Surrogate-model predictions

{"formula": "wurtzite gallium nitride", "sg": "P63mc", "case": "As-on-N substitution next to a Cl-on-N substitution", "xc": "surrogate HSE06 hybrid DFT", "remark": "shallow levels aren't counted", "transition level above valence band (+2/0) [eV]": 2.99}
{"formula": "bcc niobium", "case": "N–vacancy pair moving on the Nb sublattice", "xc": "ML-predicted r2SCAN meta-GGA", "migration barrier [eV]": 1.2}
{"formula": "alpha-quartz silica", "case": "Si-site vacancy next to the Na interstitial", "xc": "ML-HSE06 hybrid DFT", "binding energy (positive if they attract) (v_Si(-2) + Na_i(+1) → v_Si–Na_i(-1)) [eV]": 3.93}
{"formula": "C", "sg": "Fd-3m", "case": "P on C's site next to Ti on C's site", "xc": "estimated HSE06 hybrid DFT", "binding energy (positive if they attract) (P_C(+1) + Ti_C(+1) → P_C–Ti_C(+2)) [eV]": -1.44}
{"formula": "WC-type tantalum nitride", "case": "Cu–vacancy pair moving on the N sublattice", "xc": "estimated r2SCAN meta-GGA", "migration barrier [eV]": 4.19}
{"formula": "rock-salt titanium carbide", "case": "P–vacancy pair moving on the C sublattice", "xc": "estimated r2SCAN meta-GGA", "migration barrier [eV]": 4.37}
{"formula": "wurtzite aluminum nitride", "case": "Nb-on-Al substitution next to the Ni interstitial", "xc": "surrogate HSE06 hybrid DFT", "binding energy (positive if they attract) (Nb_Al(-1) + Ni_i(0) → Nb_Al–Ni_i(-1)) [eV]": 1.01}
{"formula": "GeO2", "sg": "P3121", "case": "Te migration by the interstitial mechanism, α-quartz, charge 0", "xc": "estimated r2SCAN meta-GGA", "migration barrier [eV]": 0.8}
{"formula": "4H-silicon carbide", "sg": "P63mc", "case": "B-on-Si substitution next to a N-on-Si substitution", "xc": "surrogate HSE06 hybrid DFT", "remark": "shallow levels aren't counted", "transition level above valence band (+1/0) [eV]": 0.01}
{"formula": "rhombohedral lanthanum aluminate", "case": "Na-on-Al substitution next to a Sr-on-La substitution", "xc": "estimated HSE06 hybrid DFT", "binding energy (positive if they attract) (Na_Al(+2) + Sr_La(-1) → Na_Al–Sr_La(+1)) [eV]": 0.58}
{"formula": "bixbyite yttrium oxide", "case": "Te–vacancy pair moving on the O sublattice, doubly positive", "xc": "surrogate r2SCAN meta-GGA", "migration barrier [eV]": 2.4}
{"formula": "monoclinic hafnium oxide", "case": "Ba-on-Hf substitution next to a Se-on-O substitution", "xc": "ML-predicted HSE06 hybrid DFT", "binding energy (positive if they attract) (Ba_Hf(0) + Se_O(+2) → Ba_Hf–Se_O(+2)) [eV]": 3.12}
{"formula": "rhombohedral lithium tantalate", "case": "Co hopping between interstitial positions, doubly positive", "xc": "surrogate r2SCAN meta-GGA", "migration barrier [eV]": 1.87}
{"formula": "GaAs", "sg": "F-43m", "case": "W migration by the interstitial mechanism, zinc-blende, charge +2", "xc": "estimated r2SCAN meta-GGA", "migration barrier [eV]": 1.17}
{"formula": "AlAs", "sg": "F-43m", "case": "N migration by the vacancy mechanism, zinc-blende, on As's site, paired with a vacancy of As, charge -1", "xc": "ML-HSE06 hybrid DFT", "migration barrier [eV]": 2.98}
{"formula": "In2O3", "sg": "Ia-3", "case": "N migration by the interstitial mechanism, bixbyite, charge +5", "xc": "ML-r2SCAN meta-GGA", "migration barrier [eV]": 1.5}